Estimated by a model fitted to DFT

Crystal; Symmetry; System; Method; Migration barrier [eV]
hexagonal SiC (carborundum); #186; Ca hopping between interstitial positions, 4H, doubly positive; ML-estimated r2SCAN; 2.38